Predictions of a model fitted to DFT (not calculations).

[ML-HSE06+SOC] Ge0.875Si0.125/Ge0.625Si0.375 heterojunction, pseudomorphic on Si(110): predicted energy gap of Si0.125Ge0.875 = 0.394 eV
[ML-HSE06+SOC] AlP0.3125As0.6875/InP0.8125As0.1875 heterojunction, pseudomorphic on ZnTe(001): predicted energy gap of AlAs0.6875P0.3125 = 1.08 eV
[ML-HSE06+SOC] In0.625Al0.375As0.5625P0.4375/In0.6875Al0.125Ga0.1875P heterojunction, pseudomorphic on InP(001): predicted energy gap of In0.625Al0.375As0.5625P0.4375 = 1.52 eV
[ML-HSE06+SOC] CdS0.25Te0.75/Hg0.5Cd0.5Te on Cd0.5Mg0.5Te(110): predicted energy gap of CdS0.25Te0.75 = 0.96 eV
[ML-HSE06+SOC] Si0.9375Sn0.0625/Si0.90625Sn0.09375 on Ge(001): predicted energy gap of Si0.9375Sn0.0625 = 0.549 eV
[ML-HSE06+SOC] In0.125Al0.875P/In0.25Al0.4375Ga0.3125Sb on InAs(001): predicted energy gap of In0.125Al0.875P = 0.92 eV
[ML-HSE06+SOC] In0.4375Ga0.5625As0.6875Sb0.3125/Al0.1875In0.8125Sb heterojunction, pseudomorphic on InAs(001): predicted energy gap of In0.4375Ga0.5625As0.6875Sb0.3125 = 0.232 eV
[ML-HSE06+SOC] GaP/Ga0.4375In0.5625P heterojunction, pseudomorphic on Zn0.625Cd0.375Se(001): predicted energy gap of GaP = 1.08 eV
[ML-HSE06+SOC] Zn0.25Mg0.75S0.9375Se0.0625/Ge heterojunction, pseudomorphic on Si0.625Ge0.375(110): predicted energy gap of Zn0.25Mg0.75S0.9375Se0.0625 = 3.89 eV
[ML-HSE06+SOC] In0.5625Al0.1875Ga0.25As/AlSb heterojunction, pseudomorphic on In0.4375Al0.5625As(001): predicted energy gap of In0.5625Al0.1875Ga0.25As = 0.90 eV
[ML-HSE06+SOC] Al0.3125In0.6875As/ZnTe heterojunction, pseudomorphic on GaSb(001): predicted energy gap of In0.6875Al0.3125As = 0.71 eV
[ML-HSE06+SOC] Ga0.6875In0.3125Sb/Al0.3125Ga0.6875As0.6875Sb0.3125 heterojunction, pseudomorphic on AlAs0.25Sb0.75(001): predicted energy gap of In0.3125Ga0.6875Sb = 0.381 eV
[ML-HSE06+SOC] Zn0.875Cd0.125Se/Zn0.75Mg0.25Se0.6875Te0.3125 on AlP(001): predicted energy gap of Zn0.875Cd0.125Se = 2.13 eV
[ML-HSE06+SOC] In0.4375Ga0.5625As0.625P0.375/In0.75Ga0.25As on AlAs(001): predicted energy gap of In0.4375Ga0.5625As0.625P0.375 = 1.20 eV
[ML-HSE06+SOC] Hg0.6875Zn0.1875Cd0.125S0.0625Te0.9375/MgTe heterojunction, pseudomorphic on CdTe(001): predicted energy gap of Hg0.6875Zn0.1875Cd0.125S0.0625Te0.9375 = 0.163 eV
[ML-HSE06+SOC] Si0.8125Ge0.125Sn0.0625/Si0.96875Ge0.03125 on GaAs(001): predicted energy gap of Si0.8125Ge0.125Sn0.0625 = 0.78 eV
[ML-HSE06+SOC] Zn0.4375Cd0.5625S0.4375Te0.5625/CdS0.25Se0.6875Te0.0625 heterojunction, pseudomorphic on ZnTe(001): predicted energy gap of Zn0.4375Cd0.5625S0.4375Te0.5625 = 1.49 eV
[ML-HSE06+SOC] Ge0.96875Si0.03125/Ge0.78125Si0.21875 heterojunction, pseudomorphic on In0.3125Al0.25Ga0.4375As(110): predicted energy gap of Si0.03125Ge0.96875 = 0.340 eV
[ML-HSE06+SOC] Ga0.0625Al0.9375N/In0.125Al0.5625Ga0.3125N heterojunction, pseudomorphic on Al0.4375Ga0.5625N(10−10): predicted energy gap of Al0.9375Ga0.0625N = 5.16 eV
[ML-HSE06+SOC] Ge0.03125Si0.96875/Si heterojunction, pseudomorphic on Si0.75Ge0.25(001): predicted energy gap of Si0.96875Ge0.03125 = 0.97 eV
[ML-HSE06+SOC] GaSb0.625As0.375/AlAs heterojunction, pseudomorphic on InP(001): predicted energy gap of GaAs0.375Sb0.625 = 0.66 eV
[ML-HSE06+SOC] Ga0.75Al0.25N/In0.25Al0.6875Ga0.0625N heterojunction, pseudomorphic on GaN(0001): predicted energy gap of Al0.25Ga0.75N = 3.70 eV
[ML-HSE06+SOC] InP0.5As0.5/InP heterojunction, pseudomorphic on In0.4375Ga0.5625As(001): predicted energy gap of InAs0.5P0.5 = 0.83 eV
[ML-HSE06+SOC] In0.8125Ga0.1875As0.875Sb0.125/In0.8125Al0.1875As0.9375Sb0.0625 heterojunction, pseudomorphic on Al0.8125Ga0.1875Sb(001): predicted energy gap of In0.8125Ga0.1875As0.875Sb0.125 = 0.120 eV
[ML-HSE06+SOC] CdTe/GaAs0.25Sb0.75 on CdTe(001): predicted energy gap of CdTe = 1.23 eV
[ML-HSE06+SOC] Al0.8125In0.1875N/Ga0.5625Al0.4375N heterojunction, pseudomorphic on GaN(0001): predicted energy gap of In0.1875Al0.8125N = 3.80 eV
[ML-HSE06+SOC] Ge/Ge0.875Si0.125 heterojunction, pseudomorphic on Si0.75Ge0.25(001): predicted energy gap of Ge = 0.56 eV
[ML-HSE06+SOC] InAs/Al0.3125In0.6875P heterojunction, pseudomorphic on GaSb(001): predicted energy gap of InAs = 0.268 eV
[ML-HSE06+SOC] Al0.1875In0.8125As/ZnTe0.3125Se0.6875 heterojunction, pseudomorphic on Zn0.625Cd0.375Se(001): predicted energy gap of In0.8125Al0.1875As = 0.77 eV
[ML-HSE06+SOC] Al0.75Ga0.25As0.5625Sb0.4375/AlSb0.25As0.75 heterojunction, pseudomorphic on AlP0.6875Sb0.3125(001): predicted energy gap of Al0.75Ga0.25As0.5625Sb0.4375 = 1.32 eV
[ML-HSE06+SOC] MgSe/AlP heterojunction, pseudomorphic on MgSe(110): predicted energy gap of MgSe = 3.44 eV
[ML-HSE06+SOC] Zn0.6875Cd0.3125Se/In0.0625Ga0.9375As0.875P0.125 on In0.48Ga0.52As(001): predicted energy gap of Zn0.6875Cd0.3125Se = 1.83 eV